compound; method; remark; result
Fdd2 Sr3As4(010) on Pnma BiF3(101); ML-r2SCAN+rVV10 with HSE06 band edges; -; E_v(film) - E_v(substrate) 4.43 eV
amorphous SiO2/HfO2 with an oxide layer of 50% Sr and 50% Tm; ML-r2SCAN; "a learned potential made the glass; this method failed a lab check; the HfO2 is largely crystalline"; V_th shift -0.756 V